Estimates, from a fitted model

# ML-estimated bulk modulus [GPa]; ML-estimated atomic volume [Å³]; ML-estimated thermal conductivity [W/(m K)]; ML-estimated formation enthalpy [eV/atom]
Ga₄Y₂O₉ (space group Pbam) is 170, 11.38, 7.4, -2.85
AgMn₂O₄ is 150, 11.15, 2.79, -1.59
Co₂O₂(TeO₃) is 150, 11.13, 5.3, -1.32
Hf5Co4Pd is 150, 16.31, 25.8, -0.53
RbCaScF₆ is 44, 16.19, 2.15, -3.98
Ho2Te3 is 44, 32.6, 1.36, -1.56
Al₀.₇₃₆Ga₀.₀₆₄V₀.₈₈Co₆.₃₂ (space group Pm3̄m) is 190, 11.37, 23.3, -0.14
Ca₂Te₃O₈ is 36, 16.66, 1.98, -1.95